Within ML-DD-RSH-CAM, substitutional Al on the Mg site (Al(Mg)) in trigonal Mg2BaSb2 (space group P-3m1) (remark: further charges may be stable) is found to have a charge-state transition level (+/0) referenced to the VBM of 1.46 eV.

the Pt5Ga3/In2AsP(110) interface was studied in ML-r²SCAN with HSE06 band edges (remark: this method failed a lab check), where its n-type SBH equals -0.03 eV.